Machine-learning estimates.

In0.375Ga0.625As0.8125P0.1875/Al0.1875Ga0.8125P on AlAs0.6875P0.3125(001) by ML-HSE06 with spin–orbit coupling (remark: this method failed a lab check) → conduction band offset (Al₀.₁₈₇₅Ga₀.₈₁₂₅P relative to In₀.₃₇₅Ga₀.₆₂₅As₀.₈₁₂₅P₀.₁₈₇₅) 0.20 eV
Al0.3125Ga0.6875As0.625P0.375/GaAs on GaAs(001) by ML-HSE06 with spin–orbit coupling (remark: this method failed a lab check) → conduction band offset (GaAs relative to Al₀.₃₁₂₅Ga₀.₆₈₇₅As₀.₆₂₅P₀.₃₇₅) -0.28 eV
ZnO–AlGaN (Al content 37.5%) heterointerface on a (101̄0) Al₀.₁₈₇₅Ga₀.₈₁₂₅N substrate by ML-HSE06 with spin–orbit coupling (remark: this method failed a lab check) → conduction band offset (Al₀.₃₇₅Ga₀.₆₂₅N relative to ZnO) 0.76 eV
Si0.125Ge0.875/Al0.1875Ga0.8125As0.875P0.125 on InP(001) by ML-HSE06 with spin–orbit coupling (remark: this method failed a lab check) → conduction band offset (Al₀.₁₈₇₅Ga₀.₈₁₂₅As₀.₈₇₅P₀.₁₂₅ relative to Si₀.₁₂₅Ge₀.₈₇₅) 0.24 eV
SiGe (Ge content 43.75%)–GeSn (Sn content 6.25%) heterointerface on a (001) GaAs₀.₈₇₅P₀.₁₂₅ substrate by ML-HSE06 with spin–orbit coupling (remark: this method failed a lab check) → conduction band offset (Ge₀.₉₃₇₅Sn₀.₀₆₂₅ relative to Si₀.₅₆₂₅Ge₀.₄₃₇₅) 0.28 eV
Zn0.375Cd0.625Se/In0.75Al0.25As on In0.375Al0.625As(001) by ML-HSE06 with spin–orbit coupling (remark: this method failed a lab check) → conduction band offset (In₀.₇₅Al₀.₂₅As relative to Zn₀.₃₇₅Cd₀.₆₂₅Se) 0.08 eV
InAsP (P content 31.25%)–Al₀.₃₇₅Ga₀.₆₂₅As₀.₁₈₇₅Sb₀.₈₁₂₅ heterointerface on a (110) In₀.₀₄₆Al₀.₉₅₄Sb substrate by ML-HSE06 with spin–orbit coupling (remark: this method failed a lab check) → conduction band offset (Al₀.₃₇₅Ga₀.₆₂₅As₀.₁₈₇₅Sb₀.₈₁₂₅ relative to InAs₀.₆₈₇₅P₀.₃₁₂₅) 0.87 eV
CdMgSe (Cd content 93.75%)–InGaAs (In content 75%) heterointerface on a (001) InP substrate by ML-HSE06 with spin–orbit coupling (remark: this method failed a lab check) → conduction band offset (In₀.₇₅Ga₀.₂₅As relative to Cd₀.₉₃₇₅Mg₀.₀₆₂₅Se) -0.16 eV